ML-r²SCAN+rVV10 gives CeKSb2Se6 in No. 14 a CB1–CB2 separation of 0.00 eV. ML-r²SCAN+rVV10 predicts that C6H12BrSO3 in No. 12 has a CB1–CB2 separation of 0.17 eV. ML-r²SCAN+rVV10 gives InCuTlBr6 in No. 15 a CB1–CB2 separation of 0.03 eV. ML-r²SCAN+rVV10 gives YLaCs2Se4 in No. 10 a CB1–CB2 separation of 0.11 eV. ML-r²SCAN gives UK2F8 in No. 139 a CB1–CB2 separation of 0.02 eV. ML-r²SCAN+rVV10 predicts that MgLi2SiSe4 in No. 82 has a CB1–CB2 separation of 0.63 eV. ML-r²SCAN predicts that Ag5Cl2F3 in No. 12 has a CB1–CB2 separation of 3.07 eV. ML-r²SCAN+rVV10 gives C4H10N2Ba in No. 14 a CB1–CB2 separation of 0.10 eV.